Machine-learning estimates, not calculations

crystal  symmetry  case  theory  result
diamond-cubic Ge  Fd-3m  Cl on the Ge site paired with a F_i interstitial  estimated HSE06  energy lowering upon pairing, Cl_Ge(+3) + F_i(-1) → Cl_Ge–F_i(+2) 1.73 eV
cubic Y2O3  -  I at a site normally held by O with interstitial N as its nearest neighbour  ML-HSE06  complex binding energy, I_O(+1) + N_i(-2) → I_O–N_i(-1) 1.06 eV
alpha-Al2O3  R-3c  substitutional Ge on the Al site and substitutional P on the O site side by side  ML-predicted HSE06  energy lowering upon pairing, Ge_Al(+1) + P_O(+5) → Ge_Al–P_O(+6) -1.7 eV
bixbyite In2O3  -  O interstitial and the S_O substitutional defect side by side  ML-estimated HSE06  binding energy for S_O(+4) + O_i(+1) → S_O–O_i(+5) 2.06 eV
silicon  -  Cu_i-N_i complex  ML-HSE06  binding energy (positive if they attract) (Fermi level at mid-gap) 1.19 eV
SiGe, ordered as zinc blende (the real alloy is random)  -  nearest-neighbor pair of substitutional Cu on the Si sublattice and Be at a Si site  ML-estimated HSE06  binding energy in the neutral charge state 0.38 eV
InGaZnO4  P2/m  Cd on the Ga site paired with a V_O vacancy, an ordered alloy  ML-predicted HSE06  binding energy for E_F pinned at the valence band's top 0.31 eV
wurtzite AlN  -  single Al vacancy and a single Ta atom replacing Al side by side  ML-predicted HSE06  Fermi-level-dependent binding energy at the valence band's top -0.4 eV
HfZrO4  Pc  vacancy on the zirconium site next to an extra, interstitial nitrogen atom, an ordered alloy  ML-predicted HSE06  pair binding energy (v_Zr(-4) + N_i(-1) → v_Zr–N_i(-5)) -0.08 eV
alpha-quartz SiO2  P3221  single C atom replacing Si and Li substituting for Si on neighbouring sites  ML-estimated HSE06  energy lowering upon pairing, C_Si(0) + Li_Si(+1) → C_Si–Li_Si(+1) 1.49 eV
4H-SiC  -  Ag-on-Si substitution adjacent to a single Ga atom replacing Si  surrogate HSE06  binding energy associated with Ag_Si(0) + Ga_Si(-1) → Ag_Si–Ga_Si(-1) 0.09 eV
wurtzite GaN  -  Li on Ga's site next to Y on Ga's site  ML-predicted HSE06  binding energy when E_F lies at the conduction band's bottom 0.16 eV
hexagonal La2O3  P-3m1  one Mn atom in an interstitial position paired with Al occupying one La site at nearest-neighbour distance  estimated HSE06  binding energy of the neutral pair 0.7 eV
baddeleyite-type HfO2  -  P at a site normally held by Hf as a nearest neighbour of the O monovacancy  ML-predicted HSE06  binding energy of the pair in charge state +3 0.63 eV
monoclinic ZrO2  -  In occupying one Zr site immediately neighbouring C at a site normally held by O  estimated HSE06  binding energy of the pair in charge state +1 1.04 eV
quartz-type GeO2  -  1NN complex of substitutional Se on the O site with an interstitial H atom  ML-predicted HSE06  charge-conserving binding energy for Se_O(0) + H_i(-1) → Se_O–H_i(-1) 0.66 eV